Machine-learning estimates:

[ML-r²SCAN] Nb3Mg/a-HfSiO4 (remark: a learned potential made the glass): unrelaxed work of separation = 1.58 J/m²
[ML-r²SCAN] Fe3Pb/a-SiO2 (remark: a learned potential made the glass): unrelaxed work of separation = 0.09 J/m²
[ML-r²SCAN] crystalline NbTi on amorphous HfO2 with 4.5 O/nm² between them (remark: a learned potential made the glass): unrelaxed work of separation = 3.41 J/m²
[ML-r²SCAN] Ag3Cr/a-Al2O3 (remark: a learned potential made the glass): unrelaxed work of separation = 0.76 J/m²
[ML-r²SCAN] crystalline Ti3NbN4/a-Al2O3, interfacial oxygen 4.5 nm⁻² (remark: a learned potential made the glass): unrelaxed work of separation = 3.82 J/m²
[ML-r²SCAN] crystalline Ta3YN4/a-HfO2 (remark: a learned potential made the glass): unrelaxed work of separation = 1.83 J/m²
[ML-r²SCAN] Ti3Mg/a-HfO2 (remark: a learned potential made the glass): unrelaxed work of separation = 3.10 J/m²
[ML-r²SCAN] CoAl3 on amorphous HfO2 (remark: a learned potential made the glass): unrelaxed work of separation = 1.95 J/m²
[ML-r²SCAN] crystalline HfMg on amorphous SiO2 (remark: a learned potential made the glass): unrelaxed work of separation = 2.54 J/m²
[ML-r²SCAN] CaCr/a-Al2O3 (remark: a learned potential made the glass): unrelaxed work of separation = 2.64 J/m²
[ML-r²SCAN] crystalline Ni3Al on amorphous SiO2 (remark: a learned potential made the glass): unrelaxed work of separation = 0.70 J/m²
[ML-r²SCAN] crystalline TaZr/a-ZrO2, interfacial oxygen 7 nm⁻² (remark: a learned potential made the glass): unrelaxed work of separation = 3.00 J/m²
[ML-r²SCAN] largely disordered Be3W/a-HfSiO4 (remark: a learned potential made the glass): unrelaxed work of separation = 2.59 J/m²
[ML-r²SCAN] crystalline TaN on amorphous HfSiO4 (remark: a learned potential made the glass): unrelaxed work of separation = 0.75 J/m²
[ML-r²SCAN] Nb3Pd/a-HfO2 (remark: a learned potential made the glass): unrelaxed work of separation = 2.65 J/m²
[ML-r²SCAN] largely disordered MgRu/a-HfO2 (remark: a learned potential made the glass): unrelaxed work of separation = 3.50 J/m²